Surrogate-model predictions

According to estimated r2SCAN+rVV10, I4/mmm Hf3Te2(001) on Pm-3m Ti3AlC(100) has a work of separation of 1.05 J/m². According to estimated r2SCAN+rVV10, a film of tetragonal HfO₂(001) on tetragonal La₂O₂Te(102) has a work of separation of 0.75 J/m². According to estimated r2SCAN+rVV10, La(001) on top of ThO₂(110) (remark: this method failed a lab check: a work of adhesion's change between two substrates) has a work of separation of 1.5 J/m². According to estimated r2SCAN+rVV10, a film of cubic Co₂FeAl(100) on tetragonal AlInP₂(100) [zincblende (110)] (remark: this method failed a lab check: work of separation) has a work of separation of 3.01 J/m². At the estimated r2SCAN+rVV10 level, Pnnm CuSe2(101) on Fm-3m ThP(100) shows a work of separation of 1.79 J/m². According to estimated r2SCAN+rVV10, a film of W(110) (Im3̄m) on monoclinic SrBi₂O₄(100) (remark: this method failed a lab check: work of separation) has a work of separation of 1.21 J/m². At the estimated r2SCAN+rVV10 level, a film of cubic HfIr₃(100) on cubic Co₂FeAl(100) shows a work of separation of 6.43 J/m². At the estimated r2SCAN+rVV10 level, Fm-3m NaBr(100) on I4/mmm Ba2ZrO4(001) shows a work of separation of 0.67 J/m². At the estimated r2SCAN+rVV10 level, Pnma SrCaSn(100) on Pmc21 AlGaN2(010) [wurtzite (10-10)] shows a work of separation of 1.61 J/m². At the estimated r2SCAN+rVV10 level, Cmc21 Sr2Nb2O7(010) on P43212 Cu2S(101) shows a work of separation of 0.49 J/m². At the estimated r2SCAN+rVV10 level, a film of orthorhombic WTe₂(001) on tetragonal MoO₂(100) shows a work of separation of 0.33 J/m². According to estimated r2SCAN+rVV10, P63/mmc Ti2GaC(0001) on Pn-3m SiC2N4(111) (remark: this method failed a lab check: work of separation) has a work of separation of 2.56 J/m². At the estimated r2SCAN+rVV10 level, Fm-3m HfC(100) on P4132 Ta3Al2C(100) shows a work of separation of 3.36 J/m². At the estimated r2SCAN+rVV10 level, a film of cubic Co₂MnSi(111) on cubic Ir(111) shows a work of separation of 4.83 J/m². At the estimated r2SCAN+rVV10 level, a film of monoclinic HfO₂(111̄) on tetragonal InGaSb₂(100) [zincblende (110)] shows a work of separation of 0.47 J/m². At the estimated r2SCAN+rVV10 level, a film of cubic Ag(100) on orthorhombic NiB(111) shows a work of separation of 2.31 J/m². At the estimated r2SCAN+rVV10 level, P4/mbm Mo3B2(100) on Pm-3m VIr3(100) shows a work of separation of 6.06 J/m². According to estimated r2SCAN+rVV10, a film of cubic Li₃NbO₄(100) on cubic ZnTe(100) has a work of separation of 0.55 J/m². At the estimated r2SCAN+rVV10 level, a film of cubic Ir(110) on orthorhombic PbBi₂S₄(001) (remark: this method failed a lab check: work of separation) shows a work of separation of 2.59 J/m². At the estimated r2SCAN+rVV10 level, a film of hexagonal Zr₅Al₃C(101̄0) on hexagonal Hf₅Ge₃(101̄0) shows a work of separation of 4.23 J/m². At the estimated r2SCAN+rVV10 level, I41/amd Sn(110) on Pn-3m SiC2N4(111) (remark: this method failed a lab check: work of separation) shows a work of separation of 0.75 J/m². At the estimated r2SCAN+rVV10 level, Fm-3m NbN(100) on Pm-3m TmIn3(100) shows a work of separation of 2.22 J/m². At the estimated r2SCAN+rVV10 level, Sr(001) on ScN(001) (rock salt structure) (remark: this method failed its lab check) shows a work of separation of 0.76 J/m². At the estimated r2SCAN+rVV10 level, a film of tetragonal MgGeAs₂(100) on tetragonal Cu₂CdSiTe₄(103) shows a work of separation of 0.73 J/m².